Estimated by a model fitted to DFT

Calculations on Mg incorporated on the In sublattice next to a N interstitial defect in zincblende InP with ML-predicted HSE (remark: shallow levels aren't counted) yield a charge-state transition level (0/-1) referenced to the VBM of 1.01 eV.